Values estimated by a neural network for materials that may not exist (not calculations):

When trigonal Hf2NbNi6Sb3 (P-31m) is calculated with ML-DFT-r2SCAN, the colour CIELAB (L*) is 75.
We ran ML-DFT-r2SCAN on tetragonal Ca2Zr2In5Si3Ag4Pd4 (P-4m2) and found that its colour CIELAB (L*) is 78.
When Sr3AlC (Pm-3m) is calculated with ML-DFT-r2SCAN, the colour CIELAB (L*) is 65.
When La2SnGeC (P21/m) is calculated with ML-r²SCAN+rVV10, the colour CIELAB (L*) is 72.
We ran ML-DFT-r2SCAN on MgGa3NiIrPd5 (P-6m2) and found that its colour CIELAB (L*) is 81.
When orthorhombic Ti4CuGa (Cmmm) is calculated with ML-DFT-r2SCAN, the colour CIELAB (L*) is 80.
When tetragonal Sr5Rh2Bi (I4/mcm) is calculated with ML-DFT-r2SCAN, the colour CIELAB (L*) is 71.
We ran ML-DFT-r2SCAN on Sr3Cu4Sn4 (Immm) and found that its colour CIELAB (L*) is 72.